hexagonal Hf(0001)/orthorhombic RuSb$_{2}$(010) contact by ML-r²SCAN+rVV10 with HSE06 band edges (remark: this method failed a lab check) -> φ$_{Bn}$ -0.08 eV
tetragonal Pd$_{4}$S(110)/cubic LaP(100) contact by ML-r²SCAN+rVV10 with HSE06 band edges (remark: this method failed a lab check) -> φ$_{Bn}$ -0.21 eV
Fm-3m Th(111) on P-3m1 CaCd2P2(0001) by ML-r²SCAN+rVV10 with HSE06 band edges (remark: this method failed a lab check) -> φ$_{Bn}$ 0.67 eV
hexagonal Co(0001)/orthorhombic PdP$_{2}$O$_{6}$(010) contact by ML-r²SCAN+rVV10 with HSE06 band edges (remark: this method failed a lab check) -> φ$_{Bn}$ 2.15 eV
cubic LiZn(110)/cubic Y$_{2}$O$_{3}$(110) contact by ML-r²SCAN+rVV10 with HSE06 band edges (remark: this method failed a lab check) -> φ$_{Bn}$ 1.64 eV
B2 NdCd(100)/polar orthorhombic ZrO$_{2}$(110) contact by ML-r²SCAN+rVV10 with HSE06 band edges (remark: this method failed a lab check; 4f levels left out) -> φ$_{Bn}$ 0.85 eV
orthorhombic ZrPtGe(001)/InSe(0001) [P$\bar{6}$m2] contact by ML-r²SCAN+rVV10 with HSE06 band edges (remark: this method failed a lab check) -> φ$_{Bn}$ -0.03 eV
Fm-3m TaC(100) on P-62m SrP(10-10) by ML-r²SCAN+rVV10 with HSE06 band edges (remark: this method failed a lab check) -> φ$_{Bn}$ 0.42 eV
3C-Ag(111)/cubic SiC$_{2}$N$_{4}$(100) contact, coincidence cell 2 by ML-r²SCAN+rVV10 with HSE06 band edges (remark: this method failed a lab check) -> φ$_{Bn}$ 3.49 eV
bct In(110)/orthorhombic LaAsTe(001) contact by ML-r²SCAN+rVV10 with HSE06 band edges (remark: this method failed a lab check) -> φ$_{Bn}$ 0.02 eV
cubic LaMg$_{2}$(110)/rhombohedral CaCN$_{2}$(01$\bar{1}$2) contact by ML-r²SCAN+rVV10 with HSE06 band edges (remark: this method failed a lab check) -> φ$_{Bn}$ 1.52 eV
Fm-3m HoAs(100) on R3c BiAlO3(11-20) by ML-r²SCAN+rVV10 with HSE06 band edges (remark: this method failed a lab check; 4f levels left out) -> φ$_{Bn}$ 0.66 eV
tetragonal NbP(103)/yellow TlI(010) contact by ML-r²SCAN+rVV10 with HSE06 band edges (remark: this method failed a lab check) -> φ$_{Bn}$ 1.10 eV
orthorhombic Y$_{3}$Ge$_{4}$(001)/monoclinic SrBi$_{2}$O$_{4}$(100) contact by ML-r²SCAN+rVV10 with HSE06 band edges (remark: this method failed a lab check) -> φ$_{Bn}$ 0.32 eV
δ-TaNi$_{3}$(010)/orthorhombic Si$_{2}$CN$_{4}$(100) contact by ML-r²SCAN+rVV10 with HSE06 band edges (remark: this method failed a lab check) -> φ$_{Bn}$ 3.11 eV
hexagonal TaS$_{2}$(0001)/orthorhombic BaSiN$_{2}$(010) contact by ML-r²SCAN+rVV10 with HSE06 band edges (remark: this method failed a lab check) -> φ$_{Bn}$ 3.65 eV
face-centered cubic Al(100)/rhombohedral LaAlO$_{3}$(11$\bar{2}$0) contact by ML-r²SCAN+rVV10 with HSE06 band edges (remark: this method failed a lab check) -> φ$_{Bn}$ 0.91 eV
fcc Cu(100)/hexagonal NaO(10$\bar{1}$0) contact, coincidence cell 2 by ML-r²SCAN+rVV10 with HSE06 band edges (remark: this method failed a lab check) -> φ$_{Bn}$ 1.62 eV
CsCl-type YAg(110)/SiO$_{2}$(001) [P4$_{1}$2$_{1}$2] contact by ML-r²SCAN+rVV10 with HSE06 band edges (remark: this method failed a lab check) -> φ$_{Bn}$ 2.40 eV
Fm-3m Cu(110) on Pna21 ZnSiN2(010) by ML-r²SCAN+rVV10 with HSE06 band edges (remark: this method failed a lab check) -> φ$_{Bn}$ 2.43 eV
Im-3m Nb(100) on Pm-3m SrTiO3(100) by ML-r²SCAN+rVV10 with HSE06 band edges (remark: this method failed a lab check) -> φ$_{Bn}$ 0.27 eV
tetragonal NbRu(111)/rhombohedral SnSb$_{2}$Te$_{4}$(0001) contact by ML-r²SCAN+rVV10 with HSE06 band edges (remark: this method failed a lab check) -> φ$_{Bn}$ 0.00 eV
C2/m TaSb2(20-1) on I4/mmm K2MgH4(001), fit 2 by ML-r²SCAN+rVV10 with HSE06 band edges (remark: this method failed a lab check) -> φ$_{Bn}$ 3.84 eV
orthorhombic CuSe$_{2}$(010)/rhombohedral Ba$_{3}$As$_{2}$O$_{8}$(01$\bar{1}$2) contact by ML-r²SCAN+rVV10 with HSE06 band edges (remark: this method failed a lab check) -> φ$_{Bn}$ 3.53 eV